Estimates, from a fitted model

# ML-estimated bulk modulus K [GPa]
Ho$_{2}$Ir$_{2}$Rh$_{7}$ | 200
CeAgSi | 76
BaLuTe2S | 42.7
CeSi4Sb12 | 53
CsSn$_{3}$Au$_{2.9}$Cd$_{0.1}$ | 53
Al$_{3.75}$In$_{0.25}$Ti$_{3}$O$_{12}$ | 191
LuZr$_{3}$ScS$_{9}$ | 54
Sr0.94Tb0.06B6 (Pm-3m) | 162
Re$_{3}$As$_{4}$ | 174
Mn2Ir2O7 | 241
Fe0.8Mn0.2F2 | 95
Ca$_{2}$SnSe$_{4}$ | 35.2
SrRbF3 (Pm-3m) | 42.7
Zr$_{0.97}$Ti$_{0.03}$S$_{3}$ (No. 11) | 46.3
CsPF$_{6}$ (No. 205) | 11.4
TmNb6CoO18 | 167
CdFe2Te4 | 31.8
Ca$_{0.2121}$Sr$_{0.7979}$Sn$_{1.01}$Fe$_{0.01}$Si$_{0.98}$O$_{5}$ | 113
VCu$_{2}$O$_{4}$ | 88
CaNiSi$_{2}$Se$_{6}$ | 38.8
Eu$_{5}$Al$_{2}$Ge$_{7}$ (No. 12) | 55
MgS$_{2}$O$_{5}$ | 29.6
MgGeP2 | 71
Ti$_{3}$InCN | 187
CoW$_{2}$ | 319
LaMn$_{0.77}$Sc$_{0.23}$O$_{3}$ (No. 62) | 142
Mn7Ge45 | 79
Co(BrO$_{3}$)$_{3}$ | 24.8
Y$_{3}$Cu$_{4}$ | 71
Co$_{2}$CuSb | 151
Rb$_{2}$PdBr$_{4}$ | 12.1
Ti$_{3}$Si$_{0.56}$Ge$_{0.44}$C$_{2}$ | 172